Within ML-r²SCAN, Sc₄RhPd₂Ag in R3̄m is found to have a B0 of 117 GPa.